trigonal ScGeTe3 in P-31m, V_Te defect, Δμ at the growth limit of lowest defect ΔH_f
functional: ML-r2SCAN+rVV10 with HSE06 band edges
remark: further charges may be stable
formation energy with the Fermi level at midgap: 1.7 eV

orthorhombic CaCdAg7Bi7Se9 in Pnma, Se_i defect
functional: an ML model of the study of a defect (r2SCAN+rVV10, against HSE06's band edges)
remark: further charges may be stable
E_form (mid-gap Fermi level, growth conditions favoring the defect): 1.3 eV

Cu3VSe4 in P-43m, Si on V's site, in the growth that favours it most
functional: ML-r2SCAN with HSE06 band edges
remark: further charges may be stable
formation energy with the Fermi level at midgap: 0.9 eV

cubic Ge2Al2O5 in P-43m, Cr_Al defect, Δμ at the growth limit of lowest defect ΔH_f
functional: ML-r2SCAN with HSE06 band edges
remark: further charges may be stable
formation energy with the Fermi level at midgap: 1.3 eV

cubic ordered GaAs0.875P0.125 in F-43m, N_P defect, Δμ at the growth limit of lowest defect ΔH_f
functional: ML-r2SCAN with HSE06 band edges
remark: further charges may be stable
formation energy with the Fermi level at midgap: 1.9 eV

monoclinic YGa7Se20 in Cm, Y_Se defect, Δμ at the growth limit of lowest defect ΔH_f
functional: ML-r2SCAN with HSE06 band edges
remark: further charges may be stable
formation energy with the Fermi level at midgap: 2.5 eV

triclinic RbErTe6S20 in P1, Rb_i defect, Δμ at the growth limit of lowest defect ΔH_f
functional: ML-r2SCAN+rVV10 with HSE06 band edges
remark: further charges may be stable
formation energy with the Fermi level at midgap: 1.4 eV

trigonal LaMgCuP2 in P3m1, La_i defect, Δμ at the growth limit of lowest defect ΔH_f
functional: ML-r2SCAN with HSE06 band edges
remark: further charges may be stable
formation energy with the Fermi level at midgap: 4.3 eV

triclinic ordered In0.5Ga1.5O3 in P-1, H_i defect
functional: an ML model of the study of a defect (r2SCAN, against HSE06's band edges)
remark: further charges may be stable
E_form (mid-gap Fermi level, growth conditions favoring the defect): -0.3 eV

cubic LiSc4AlSe8 in F-43m, V_Al defect, Δμ at the growth limit of lowest defect ΔH_f
functional: ML-r2SCAN+rVV10 with HSE06 band edges
remark: further charges may be stable
formation energy with the Fermi level at midgap: 2.0 eV

monoclinic Ca2Ti3O8 in C2/m, Ir_Ti defect, Δμ at the growth limit of lowest defect ΔH_f
functional: ML-r2SCAN with HSE06 band edges
remark: further charges may be stable
formation energy with the Fermi level at midgap: 0.8 eV

cubic GeN2 in Pa-3, Ga_Ge defect
functional: an ML model of the study of a defect (r2SCAN, against HSE06's band edges)
remark: further charges may be stable
E_form (mid-gap Fermi level, growth conditions favoring the defect): -0.5 eV

trigonal Pb2(BO3)Br in P321, V_Br defect, Δμ at the growth limit of lowest defect ΔH_f
functional: ML-r2SCAN with HSE06 band edges
remark: further charges may be stable
formation energy with the Fermi level at midgap: 0.2 eV

tetragonal ZnBe3Te4 in I-42m, Zn_i defect, Δμ at the growth limit of lowest defect ΔH_f
functional: ML-r2SCAN with HSE06 band edges
remark: further charges may be stable
formation energy with the Fermi level at midgap: 3.3 eV

Tl3Al13S21 in Cm, interstitial H
functional: an ML model of the study of a defect (r2SCAN+rVV10, against HSE06's band edges)
remark: further charges may be stable
E_form (mid-gap Fermi level, growth conditions favoring the defect): 1.2 eV

monoclinic Sr5Al6O14 in P2_1/c, Au_Al defect
functional: an ML model of the study of a defect (r2SCAN, against HSE06's band edges)
remark: further charges may be stable
E_form (mid-gap Fermi level, growth conditions favoring the defect): 2.6 eV

Bi2W3O12 in P41212, N on O's site, in the growth that favours it most
functional: ML-r2SCAN with HSE06 band edges
remark: further charges may be stable
formation energy with the Fermi level at midgap: 2.8 eV

orthorhombic Ba3InAs3 in Cmce, V_As defect, Δμ at the growth limit of lowest defect ΔH_f
functional: ML-r2SCAN with HSE06 band edges
remark: further charges may be stable
formation energy with the Fermi level at midgap: 0.8 eV

NiB32As32 in P-43m, Ni vacancy, in the growth that favours it most
functional: ML-r2SCAN with HSE06 band edges
remark: further charges may be stable
formation energy with the Fermi level at midgap: 0.8 eV

tetragonal ordered CdTe0.5Se0.5 in P-4m2, Cl_Se defect
functional: an ML model of the study of a defect (r2SCAN+rVV10, against HSE06's band edges)
remark: further charges may be stable
E_form (mid-gap Fermi level, growth conditions favoring the defect): 0.1 eV

trigonal ZnCdAs4O12 in P321, V_O defect, Δμ at the growth limit of lowest defect ΔH_f
functional: ML-r2SCAN with HSE06 band edges
remark: further charges may be stable
formation energy with the Fermi level at midgap: 0.7 eV

tetragonal SrCu2S2 in I4_1/amd, S_Cu defect, Δμ at the growth limit of lowest defect ΔH_f
functional: ML-r2SCAN with HSE06 band edges
remark: further charges may be stable
formation energy with the Fermi level at midgap: 1.6 eV

monoclinic YEuS3O12 in C2/c, Ge_Eu defect, Δμ at the growth limit of lowest defect ΔH_f
functional: ML-r2SCAN with HSE06 band edges
remark: further charges may be stable
formation energy with the Fermi level at midgap: 2.2 eV

orthorhombic barium orthogermanate in Pnma, H_i defect, Δμ at the growth limit of lowest defect ΔH_f
functional: ML-r2SCAN with HSE06 band edges
remark: further charges may be stable
formation energy with the Fermi level at midgap: 0.7 eV

orthorhombic Na2PdS2 in Cmc2_1, Na_S defect, Δμ at the growth limit of lowest defect ΔH_f
functional: ML-r2SCAN with HSE06 band edges
remark: further charges may be stable
formation energy with the Fermi level at midgap: 2.2 eV

Ga4Sb3As in P-43m, interstitial H
functional: an ML model of the study of a defect (r2SCAN+rVV10, against HSE06's band edges)
remark: further charges may be stable
E_form (mid-gap Fermi level, growth conditions favoring the defect): 1.9 eV

monoclinic Cu2BeGeTe3S in Cm, H_i defect
functional: an ML model of the study of a defect (r2SCAN+rVV10, against HSE06's band edges)
remark: further charges may be stable
E_form (mid-gap Fermi level, growth conditions favoring the defect): 1.7 eV

MgGeSb2 in I-42d, Sb on Ge's site, in the growth that favours it most
functional: ML-r2SCAN+rVV10 with HSE06 band edges
remark: further charges may be stable
formation energy with the Fermi level at midgap: 0.7 eV

triclinic bismuth niobate, V_Nb defect
functional: an ML model of the study of a defect (r2SCAN, against HSE06's band edges)
remark: further charges may be stable
E_form (mid-gap Fermi level, growth conditions favoring the defect): 2.1 eV

monoclinic La3YBi12O24 in P2_1/m, N_O defect, Δμ at the growth limit of lowest defect ΔH_f
functional: ML-r2SCAN with HSE06 band edges
remark: further charges may be stable
formation energy with the Fermi level at midgap: 2.9 eV

triclinic La7Y7Sb6O36 in P1, O_i defect, Δμ at the growth limit of lowest defect ΔH_f
functional: ML-r2SCAN with HSE06 band edges
remark: further charges may be stable
formation energy with the Fermi level at midgap: 1.3 eV

hexagonal yttrium heptatantalate in P-6c2, H_i defect
functional: an ML model of the study of a defect (r2SCAN, against HSE06's band edges)
remark: further charges may be stable
E_form (mid-gap Fermi level, growth conditions favoring the defect): -0.1 eV